According to ML-r2SCAN+U+rVV10, NaFe4AgBr12 (space group C2/c) has an estimated band gap of 1.07 eV.
According to ML-r2SCAN, In$_{10}$Sr$_{5}$Ge$_{3}$B$_{2}$ (space group R32) has an estimated band gap of 0.00 eV.
At the ML-r2SCAN level, ZnHf$_{3}$La$_{3}$BN$_{5}$ (space group Cm) shows an estimated band gap of 0.00 eV.
At the ML-r2SCAN+rVV10 level, C$_{8}$H$_{12}$FeZr$_{2}$N$_{12}$ (space group R$\bar{3}$) shows an estimated band gap of 3.23 eV.
At the ML-r2SCAN level, NiCaB$_{4}$ (space group Pbam) shows an estimated band gap of 0.00 eV.
According to ML-r2SCAN+rVV10, Rb2NaYBr6 (space group I4/m) has an estimated band gap of 4.83 eV.
At the ML-r2SCAN+rVV10 level, MgSb$_{2}$ (space group P2$_{1}$/c) shows an estimated band gap of 0.82 eV.
According to ML-r2SCAN+rVV10, KAgOsF6 (space group P1) has an estimated band gap of 0.70 eV.
At the ML-r2SCAN level, Hf6MnPt2 (space group Amm2) shows an estimated band gap of 0.00 eV.
According to ML-r2SCAN, Ag$_{3}$Ir$_{2}$Lu$_{3}$ (space group P6$_{3}$/mcm) has an estimated band gap of 0.00 eV.
According to ML-PBEsol, SnCuMg$_{2}$ (space group Fm$\bar{3}$m) has an estimated band gap of 0.00 eV.
According to ML-r2SCAN+U+rVV10, Rb3In2I8 (space group C2/m) has an estimated band gap of 0.00 eV.
At the ML-r2SCAN level, Au$_{5}$Rh$_{2}$Pt$_{5}$Zn$_{12}$ (space group Pbcn) shows an estimated band gap of 0.00 eV.
At the ML-r2SCAN level, AlCrVC (space group P6$_{3}$mc) shows an estimated band gap of 0.00 eV.
At the ML-r2SCAN level, Au$_{2}$Pd$_{3}$BiLa$_{3}$ (space group C2/m) shows an estimated band gap of 0.00 eV.
At the ML-r2SCAN+rVV10 level, Y$_{3}$AsTe$_{3}$ (space group P6$_{3}$/m) shows an estimated band gap of 0.35 eV.